Surrogate-model predictions

[ML-predicted hybrid DFT (HSE06)] monoclinic HfO2, defect pair of a Sc atom occupying a Hf lattice site and a Te atom occupying an O lattice site (remark: shallow levels aren't counted): charge-state transition level (1-/3-) referenced to the VBM = 5.65 eV